ML estimates (not simulated directly).

ML-HSE06 gives a native N interstitial (N_i) in SmYN2 [R-3m, #166] (remark: further charges may be stable; 4f levels left out) an ε(0/+) − E_v of 0.62 eV. ML-HSE06 gives YBS3 [Pna2_1, #33] an ion-clamped dielectric constant of 5.52. ML-r²SCAN gives amorphous B35Si48N17 at 2.353 g/cm³ (remark: a learned potential made the glass) a static k value of 17.2. ML-r²SCAN predicts that La2CuS4 [P2_1/m, #11] has an enthalpy of formation of -1.88 eV/atom. ML-r²SCAN predicts that Ti solute in Ta at 650 K has a Gibbs energy of GB segregation of -0.40 eV. ML-r²SCAN gives a neutral O vacancy (V_O) in C15H19NO3 [P2_1, #4] (at the O-rich extreme) an E_f of 2.77 eV. ML-r²SCAN predicts that Cd2SnO4 [P4_2/ncm, #138] has a total (electronic + ionic) dielectric constant of 11.4. ML-r²SCAN predicts that cubic Mg3B7O13Br boracite (remark: without LO-TO splitting) has an ω_max(Γ) of 1246 1/cm.